Surrogate-model predictions

crystal & method & remark & work of separation [J/m²] \\
\hline
cubic NaCl(100) grown on tetragonal Sr$_{2}$TiO$_{4}$(001) & ML-r²SCAN+rVV10 & - & 0.9 \\
tetragonal YB$_{4}$(001) grown on rock-salt NaH(100) & ML-r²SCAN+rVV10 & this method failed a lab check: work of separation & 1.94 \\
rhombohedral PdCoO$_{2}$(0001) grown on monoclinic MoO$_{2}$(10-1) & ML-r²SCAN+rVV10 & - & 2.67 \\
monoclinic NbAs$_{2}$(001) grown on monoclinic Te$_{2}$O$_{5}$(001) & ML-r²SCAN+rVV10 & this method failed a lab check: work of separation & 1.96 \\
P63/mmc C(0001) on P3121 GaAsO4(0001) & ML-r²SCAN+rVV10 & this method failed a lab check: work of separation & 0.35 \\
cubic YSb(100) grown on fcc Pd(100) & ML-r²SCAN+rVV10 & - & 2.89 \\
Pbcn W2C(010) on P21/m MoTe2(001) & ML-r²SCAN+rVV10 & - & 1.66 \\
cubic Cu$_{3}$Au(111) grown on cubic Li$_{2}$Te(111) & ML-r²SCAN+rVV10 & this method failed a lab check: work of separation & 0.77 \\
Cmcm Pd3Te2(110) on P-3m1 Mg3Sb2(10-11) & ML-r²SCAN+rVV10 & this method failed a lab check: work of separation & 1.13 \\
C2/m Ni3Sn4(001) on Fd-3m LaRu2(100) & ML-r²SCAN+rVV10 & - & 2.7 \\
tetragonal ZnGa$_{2}$Te$_{4}$(100) grown on tetragonal CdSnAs$_{2}$(100) & ML-r²SCAN+rVV10 & - & 1.14 \\
monoclinic TaSb$_{2}$(10-1) grown on cubic CaO(100) & ML-r²SCAN+rVV10 & this method failed a lab check: work of separation & 0.47 \\
monoclinic CoGe(110) grown on orthorhombic ScSi(001) & ML-r²SCAN+rVV10 & - & 2.99 \\
Y(0001)/β-gallia-structured Ga$_{2}$O$_{3}$(100) & ML-r²SCAN+rVV10 & this method failed a lab check: a work of adhesion's change between two substrates & 2.12 \\
hexagonal Ti(10-10) grown on TiSi$_{2}$(111) [Fddd] & ML-r²SCAN+rVV10 & - & 4.03 \\
rhombohedral Ti$_{5}$Al$_{2}$C$_{3}$(0001) grown on tetragonal ZnCN$_{2}$(110) & ML-r²SCAN+rVV10 & this method failed a lab check: work of separation & 2.15 \\